ML estimates for materials that may not exist (not first-principles results):

Task: estimate the ML-r2SCAN meta-GGA result for NaAlO2 (sodium aluminum oxide) (space group I-42d).
Answer: B0 84 GPa

Task: estimate the ML-r2SCAN meta-GGA result for CaNiF6 (space group P-31c).
Answer: B0 32.3 GPa

Task: estimate the ML-r2SCAN meta-GGA result for As2Au4In33Rb24 (space group R3).
Answer: B0 15.5 GPa

Q: What does ML-r2SCAN meta-GGA give for ZrCo2Re2Ni10 (space group P-42m)?
A: The B0 is 234 GPa.

Task: estimate the ML-r2SCAN+rVV10 result for AgGeF3 (space group P3).
Answer: B0 21.7 GPa

Q: What does ML-r2SCAN meta-GGA give for the Mn-Al-Cu-Ag compound Mn2Al3Cu3Ag (space group P4/nmm)?
A: The B0 is 115 GPa.

Q: What does ML-r2SCAN meta-GGA give for Al2Rh5B4 (space group Fmmm)?
A: The B0 is 219 GPa.

Q: What does ML-r2SCAN+rVV10 give for Ca3Fe3O14Si2Ta (space group P321)?
A: The B0 is 106 GPa.

Task: estimate the ML-r2SCAN meta-GGA result for CrGaLaN8Y4 (space group P-1).
Answer: B0 138 GPa

Q: What does ML-r2SCAN meta-GGA give for ScNi5Ge2 (scandium nickel germanide) (space group Immm)?
A: The B0 is 166 GPa.

Task: estimate the ML-r2SCAN meta-GGA result for Nd2V2O7 (neodymium vanadium oxide) (space group Fd-3m).
Answer: B0 197 GPa

Task: estimate the ML-r2SCAN meta-GGA result for V3Zn3Ga6Ag2Rh3 (space group F-43m).
Answer: B0 129 GPa

Q: What does ML-r2SCAN meta-GGA give for As2Ba11Ca18MgO35 (space group P-1)?
A: The B0 is 94 GPa.

Q: What does ML-r2SCAN meta-GGA give for Sr4CaSi2 (strontium calcium silicide) (space group Pbam)?
A: The B0 is 26.1 GPa.

Task: estimate the ML-r2SCAN+rVV10 result for Zn2MoO5 (space group Pna21).
Answer: B0 83 GPa

Q: What does ML-r2SCAN+rVV10 give for Tl3MgIn3Br8 (thallium magnesium indium bromide) (space group R-3m)?
A: The B0 is 18.8 GPa.

Q: What does ML-r2SCAN meta-GGA give for Sr2PbNbO6 (strontium lead niobium oxide) (space group P21/c)?
A: The B0 is 131 GPa.

Q: What does ML-DFT (PBEsol) give for the Y-In-Ag-Ir compound Y7In6Ag14Ir3 (space group P3m1)?
A: The B0 is 99 GPa.

Task: estimate the ML-r2SCAN meta-GGA result for the La-Rh-Al compound La2Rh3Al (space group R-3m).
Answer: B0 122 GPa

Q: What does ML-r2SCAN meta-GGA give for Ge2SeS2 (space group P21/c)?
A: The B0 is 11.2 GPa.

Task: estimate the ML-r2SCAN meta-GGA result for Ag2Au5Fe6Sb16Sc2 (space group P-62m).
Answer: B0 77 GPa

Q: What does ML-r2SCAN meta-GGA give for Hf3Sc10Ti9N24 (hafnium scandium titanium nitride) (space group P4/mmm)?
A: The B0 is 239 GPa.

Q: What does ML-r2SCAN meta-GGA give for ErOs2Si2 (erbium osmium silicide) (space group I4/mmm)?
A: The B0 is 184 GPa.

Task: estimate the ML-r2SCAN+U result for hexagonal CrF6K2.
Answer: B0 28.7 GPa

Task: estimate the ML-r2SCAN+U+rVV10 result for Cd2Cu5O7 (space group C2/m).
Answer: B0 132 GPa

Q: What does ML-r2SCAN+rVV10 give for Sc4HfSb5 (space group Immm)?
A: The B0 is 78 GPa.

Q: What does ML-r2SCAN meta-GGA give for I2Ir2Ru4SY6 (space group P63/mmc)?
A: The B0 is 80 GPa.

Q: What does ML-r2SCAN meta-GGA give for the Gd-Mg-Al compound Gd3Mg6Al2 (space group P-4m2)?
A: The B0 is 46.6 GPa.

Task: estimate the ML-r2SCAN+U+rVV10 result for TaV3O6 (tantalum vanadium oxide) (space group R3).
Answer: B0 202 GPa

Q: What does ML-r2SCAN meta-GGA give for the Nb-V-Sn compound NbV6Sn6 (space group P6/mmm)?
A: The B0 is 129 GPa.

Q: What does ML-r2SCAN+rVV10 give for BiEu3Gd6Po2Te15 (space group P2/m)?
A: The B0 is 34.8 GPa.

Q: What does ML-r2SCAN meta-GGA give for the Fe-Rh-Pd compound Fe3Rh2Pd3 (space group Immm)?
A: The B0 is 192 GPa.